Machine-learning estimates, not calculations

Q: What does ML-predicted r2SCAN+rVV10 give for PtSn(101̄1) on top of Al(110)?
A: The interface separation energy is 3.11 J m-2.

Task: estimate the ML-predicted r2SCAN+rVV10 result for PtCoO₂(0001) on top of WC(101̄0).
Answer: interface separation energy 5.77 J m-2

Q: What does ML-predicted r2SCAN+rVV10 give for ZnF₂(101) on top of RuAs₂(010)?
A: The interface separation energy is 0.42 J m-2.

Task: estimate the ML-predicted r2SCAN+rVV10 result for Al(111) on top of Sc₂C(0001).
Answer: interface separation energy 2.62 J m-2

Q: What does ML-predicted r2SCAN+rVV10 give for Pb-ended PbTiO₃(100) with an AgMg(110) overlayer (remark: this method failed a lab check: a work of adhesion's change between two substrates)?
A: The work of interfacial separation per unit area is 0.88 J m-2.

Task: estimate the ML-predicted r2SCAN+rVV10 result for LiOH(001) on top of K₂HgO₂(001).
Answer: interface separation energy 0.42 J m-2

Task: estimate the ML-predicted r2SCAN+rVV10 result for I4/mmm In(101) on Fm-3m K2SiF6(110) (remark: this method failed a lab check: work of separation).
Answer: interface separation energy 0.21 J m-2

Q: What does ML-predicted r2SCAN+rVV10 give for Ru(0001) on top of SrTiO₃(100) (remark: this method failed a lab check: work of separation)?
A: The interface separation energy is 1.85 J m-2.

Task: estimate the ML-predicted r2SCAN+rVV10 result for SrAg₅(112̄1) on top of Pd₃B(010).
Answer: interface separation energy 2.54 J m-2

Q: What does ML-predicted r2SCAN+rVV10 give for Pt₂Ge₃(001) on top of Ru(0001)?
A: The interface separation energy is 3.3 J m-2.

Q: What does ML-predicted r2SCAN+rVV10 give for Ba₃V₂O₈(0001) on top of Na₂Se(111)?
A: The interface separation energy is 0.58 J m-2.

Q: What does ML-predicted r2SCAN+rVV10 give for I4/mmm HfH2(112) on P42/mnm SnO2(110) (remark: this method failed a lab check: work of separation)?
A: The interface separation energy is 2.48 J m-2.

Task: estimate the ML-predicted r2SCAN+rVV10 result for P21/m TaSe3(10-1) on P-3m1 CaMg2N2(0001) (remark: this method failed a lab check: work of separation).
Answer: interface separation energy 0.47 J m-2

Task: estimate the ML-predicted r2SCAN+rVV10 result for TaN(101̄0) [P6̄m2] on top of FeAl₆(001).
Answer: interface separation energy 2.07 J m-2

Q: What does ML-predicted r2SCAN+rVV10 give for RuAl(110) on top of SrMg₂As₂(101̄1) (remark: this method failed a lab check: work of separation)?
A: The interface separation energy is 1.55 J m-2.

Task: estimate the ML-predicted r2SCAN+rVV10 result for La₂Sn₂O₇(100) on top of SrWO₄(001).
Answer: interface separation energy 1.2 J m-2

Task: estimate the ML-predicted r2SCAN+rVV10 result for hexagonal CuAlO₂(112̄0) on top of ZnF₂(101).
Answer: interface separation energy 1.63 J m-2

Task: estimate the ML-predicted r2SCAN+rVV10 result for I41/amd WB(001) on F-43m InSb(100) (remark: this method failed a lab check: work of separation).
Answer: interface separation energy 1.57 J m-2

Q: What does ML-predicted r2SCAN+rVV10 give for ZnGa₂S₄(100) on top of MgS(100)?
A: The interface separation energy is 0.28 J m-2.

Q: What does ML-predicted r2SCAN+rVV10 give for I4/mmm TiAl3(001) on Pmn21 Cu2MgSiS4(010) (remark: this method failed a lab check: work of separation)?
A: The interface separation energy is 1.49 J m-2.

Q: What does ML-predicted r2SCAN+rVV10 give for NiAl(110) on top of NaYS₂(0001) (remark: this method failed a lab check: work of separation)?
A: The interface separation energy is 0.48 J m-2.

Task: estimate the ML-predicted r2SCAN+rVV10 result for Ta₅N₆(101̄0) on top of K(100).
Answer: interface separation energy 1.29 J m-2

Q: What does ML-predicted r2SCAN+rVV10 give for P41212 Ti5Si4(001) on Pm-3m Ni3Si(100)?
A: The interface separation energy is 4.76 J m-2.

Task: estimate the ML-predicted r2SCAN+rVV10 result for AlTi₄N₃(0001) on top of Ti₂GaN(101̄1).
Answer: interface separation energy 4.14 J m-2